crystal; theory; remark; result
non-crystalline SiTaYON (21.6 at.% Si, 10.3 at.% Ta, 3.5 at.% Y, 45.2 at.% O and 19.4 at.% N); ML-HSE06; a learned potential made the glass; estimated band gap Eg including band-tail states 3.59 eV
non-crystalline Ge-Te-Se (25 at.% Te and 15 at.% Se, balance Ge); ML-r2SCAN+D3; a learned potential made the glass; estimated E_gap (excl. tail states) 1.11 eV
non-crystalline SiTaON (19 at.% Si, 13.2 at.% Ta, 61 at.% O and 6.8 at.% N); ML-r2SCAN; a learned potential made the glass; estimated band gap Eg including band-tail states 3.07 eV
non-crystalline Se-Te (17 at.% Te, balance Se); ML-r2SCAN+D3; a learned potential made the glass; estimated E_gap (excl. tail states) 1.31 eV
non-crystalline SiTiON (28.1 at.% Si, 9.4 at.% Ti, 37.5 at.% O and 25 at.% N); ML-r2SCAN; a learned potential made the glass; estimated band gap Eg including band-tail states 1.91 eV
amorphous La79As21 oxynitride with 38% N; ML-HSE06; a learned potential made the glass; estimated band gap Eg including band-tail states 3.28 eV
non-crystalline aluminum magnesium silicon titanium oxide (Mg/(Al+Mg+Si+Ti) = 0.23, Si/(Al+Mg+Si+Ti) = 0.12, Ti/(Al+Mg+Si+Ti) = 0.08); ML-r2SCAN; a learned potential made the glass; estimated band gap Eg including band-tail states 3.36 eV
amorphous As22Si14Te64; ML-r2SCAN+D3; a learned potential made the glass; estimated E_gap (excl. tail states) 1.11 eV